These calculated values have been blurred a little, so none is exact

wurtzite AlN, S on N's site next to a vacancy of N by approximate HSE06 → binding energy (positive if they attract) (S_N(+1) + v_N(+2) → S_N–v_N(+3)) -1.16 eV
HfZrO4 (Pc), first-neighbour pair formed by the Ga_Hf substitutional defect and one Y atom in place of a host Zr atom, an ordered alloy by approximate HSE06 (remark: the host may rearrange around Ga_Hf–Y_Zr(+1)) → thermodynamic charge transition level (+1/0) from the valence band 0.32 eV
diamond cubic Si, nearest-neighbor pair of zinc on the silicon site and tellurium at a silicon site by approximate HSE06 → complex binding energy for total charge +1 1.42 eV
wurtzite GaN (P63mc), C_N-Li_Ga pair by approximate HSE06 (remark: C_N–Li_Ga can rearrange into a lower defect) → fixed-charge binding energy (q = -2) 0.64 eV
4H-SiC (P63mc), nearest-neighbor pair of a P_C substitution and F at a C site by approximate HSE06 → thermodynamic charge transition level (+2/+1) from the valence band 2.4 eV
rock-salt MgO, N replacing an O atom next to a Ti atom occupying a Mg site by approximate HSE06 → pair binding energy (N_O(0) + Ti_Mg(+2) → N_O–Ti_Mg(+2)) 0.27 eV
HfO2 (Pca21), O at an interstitial site with the O_i defect as its nearest neighbour by approximate HSE06 → 0/-2 charge-state transition energy above the VBM 2.44 eV
hexagonal BN, Be substituting for B next to the Si-on-B substitution by approximate HSE06 → neutral-state association energy 3.82 eV
β-Ga2O3, O monovacancy in the first coordination shell of Ca substituting for Ga by approximate HSE06 → charge-neutral pair binding energy 2.19 eV
low quartz (SiO2), nearest-neighbour pair of substitutional F on the O site and one F atom in place of a host O atom by approximate HSE06 → complex binding energy for total charge 0 3.48 eV
Al2O3 (C2/m), O-site F with an adjacent O vacancy, q = +3, θ-phase by approximate HSE06 (remark: The guest and the vacancy have formal charges of one sign, so they may repel, and be kept together only by the definition) → migration enthalpy (along [0 1 0]) 2.42 eV
bixbyite Y2O3, nearest-neighbour configuration of a single F atom replacing O and the Hf_Y substitutional defect by approximate HSE06 → Fermi-level-dependent binding energy at mid-gap -0.9 eV